Estimates from a network trained on simulations for materials that may not exist (not simulated directly)

V₂Co₃Nb (Cmmm)
functional: ML-r²SCAN
atomic volume: 12.8 Å³/atom